Estimated by a model fitted to DFT

Pm-3n Nb3Pt(111) on Fm-3m Ag(111) was studied in surrogate r2SCAN+rVV10, where its separation work equals 2.79 J m-2. Within surrogate r2SCAN+rVV10, Fm-3m Ca(111) on P-3m1 SrZn2P2(0001) (remark: this method failed a lab check: work of separation) is found to have a separation work of 1.69 J m-2.